| crystal | theory | remark | formation energy [eV per atom] |
|---|---|---|---|
| amorphous Ge25Si16Se59 | ML-r2SCAN+rVV10 | a learned potential made the glass | -0.26 |
| amorphous Co87N13 | ML-r²SCAN | a learned potential made the glass | 0.14 |